Machine-learning estimates, not calculations

Sc(0001) coating on YB-terminated YB2(11−21) by estimated r2SCAN+rVV10 (remark: this method has passed no lab check, and failed one on pairs that react) → work of separation W_sep 3.2 J/m^2
hexagonal LiPd(10-10) on monoclinic TaON(100) by estimated r2SCAN+rVV10 (remark: this method failed a lab check: work of separation) → work of separation W_sep 1.6 J/m^2